Surrogate-model predictions

monoclinic HfO2 (P21/c), nearest-neighbor pair of Nb substituting for Hf and Ag on the Hf site / surrogate HSE06 (remark: shallow levels aren't counted) / ε(0/-1) above the valence band maximum 1.47 eV